Values estimated by a neural network for materials that may not exist (not calculations).

crystal, space group, method, result
Zr2CuGe, P2_1/m, ML-DFT (r2SCAN), inverse volume compressibility 132 GPa
La4Pd12Au, P-6m2, ML-DFT (r2SCAN), lowest plasmon energy ħω_pl 9.4 eV